A fitted model's guesses for materials that may not exist (not first-principles results)

tetragonal Ni3P(100) contact to tetragonal ZnF2(100) / ML-r²SCAN+rVV10 with HSE06 band edges (remark: this method failed a lab check) / Schottky barrier Φ_n: 1.7 eV
I4/mmm TiAl3(001) on Pm-3m PbTiO3(110) / ML-r²SCAN+rVV10 with HSE06 band edges (remark: this method failed a lab check) / Schottky barrier Φ_n: 0.2 eV